Approximate values from a learned model (not first-principles results)

Task: estimate the ML-r2SCAN+rVV10 result for BSb (boron antimonide) (Cm).
Answer: orientation-averaged linear expansion coefficient α(300 K) 5.1 10⁻⁶/K